Estimates for ideal, clean interfaces

crystal	method	remark	work of separation [J/m²]
Na(110) (Im-3m) on top of BaTiO3(210) (P4mm)	ML-predicted r²SCAN+rVV10	this method failed a lab check: work of separation	1.2
Al(111) (Fm-3m) on top of Sr(10-10) (P6_3/mmc)	ML-predicted r²SCAN+rVV10	-	1.4
ZrTe2(0001) (P-3m1) on top of KMnF3(111) (Pm-3m)	ML-predicted r²SCAN+rVV10	this method failed a lab check: work of separation	0.3
I4/mmm ZrH2(101) on P21/m TaS3(10-1)	ML-predicted r²SCAN+rVV10	-	1.1